Predictions of a model fitted to DFT for possibly hypothetical materials (not calculations):

ML-r2SCAN+rVV10 run on tetragonal NaN4 (001) surface (space group I41/amd) finished: work function = 3.9 eV